Learned estimates of DFT results for real and hypothetical materials (not simulated directly):

| Compound | Space group | Functional | Result |
|---|---|---|---|
| CsNaB2Cl8 | P-3 | ML-r2SCAN with spin–orbit coupling | r2SCAN+SOC band gap 6.55 eV |
| Sr$_{2}$IrS$_{4}$ | C2/c, #15 | ML-DFT (r2SCAN) | volume per atom 22.8 Å³/atom |
| C3Li7FeN2O2S | P-1 | ML-r2SCAN+rVV10 | conduction-band density-of-states effective mass 7.1 m0 |
| Sr$_{3}$Pt$_{8}$Ge | R3m, #160 | ML-DFT (r2SCAN) | λ at the reflectance dip 662 nm |